Surrogate-model predictions for real and hypothetical materials

ML-r2SCAN+rVV10 run on antimony trisulfide (100)/strontium pyroniobate (010) (remark: this method failed a lab check) finished: work of separation per unit area = 0.35 J/m²
ML-r2SCAN+rVV10 run on ScPd3 (100)/iridium triarsenide (100) (remark: this method failed a lab check) finished: work of separation per unit area = 2.72 J/m²
ML-r2SCAN+rVV10 run on dinickel silicide (100)/CuScS2 (11-20) (remark: this method failed a lab check) finished: work of separation per unit area = 1.94 J/m²
ML-r2SCAN+rVV10 run on hexagonal cadmium sulfide (11-20)/potassium auride oxide (100) (remark: this method failed a lab check) finished: work of separation per unit area = 0.72 J/m²